Machine-learning estimates, not calculations

Q: What does estimated r2SCAN+rVV10 give for P6/mmm ThNi2(10-10) on Pm-3m SmRh(111)?
A: The work of separation W_sep is 3.85 J m-2.

Task: estimate the estimated r2SCAN+rVV10 result for P4/mmm TiAl(110) on P-3m1 Ta2C(10-10).
Answer: work of separation W_sep 5.14 J m-2

Task: estimate the estimated r2SCAN+rVV10 result for a film of GaF3(01-12) on RbI(110).
Answer: work of separation W_sep 0.45 J m-2

Q: What does estimated r2SCAN+rVV10 give for Fm-3m NbC(100) on P63mc BeO(11-20) (remark: this method failed a lab check: work of separation)?
A: The work of separation W_sep is 2.05 J m-2.

Q: What does estimated r2SCAN+rVV10 give for a film of TbTe(100) on InP(100) (remark: this method failed a lab check: work of separation)?
A: The work of separation W_sep is 1.27 J m-2.

Q: What does estimated r2SCAN+rVV10 give for the Sc-terminated aluminium diboride-structured ScB2(11−21)–La(111) interface (remark: this method has passed no lab check, and failed one on pairs that react)?
A: The work of separation W_sep is 2.02 J m-2.

Task: estimate the estimated r2SCAN+rVV10 result for the olivine-structured BeAl2O4(101)–Cr(110) interface (remark: this method failed a lab check: a work of adhesion's change between two substrates).
Answer: work of separation W_sep 1.57 J m-2

Task: estimate the estimated r2SCAN+rVV10 result for a film of ZrTe2(0001) on Ti6O(0001).
Answer: work of separation W_sep 2.03 J m-2

Task: estimate the estimated r2SCAN+rVV10 result for a film of Pb(110) on Cu2ZnGeSe4(101) (remark: this method failed a lab check: work of separation).
Answer: work of separation W_sep 1.02 J m-2

Q: What does estimated r2SCAN+rVV10 give for a film of NiSi(111) on ScAl3C3(0001) (remark: this method failed a lab check: work of separation)?
A: The work of separation W_sep is 2.83 J m-2.

Task: estimate the estimated r2SCAN+rVV10 result for Pm-3m TlCl(100) on Fm-3m CeO2(110).
Answer: work of separation W_sep 0.53 J m-2

Task: estimate the estimated r2SCAN+rVV10 result for a film of TiN(100) on Ag3AsS3(11-20) (remark: this method failed a lab check: work of separation).
Answer: work of separation W_sep 0.89 J m-2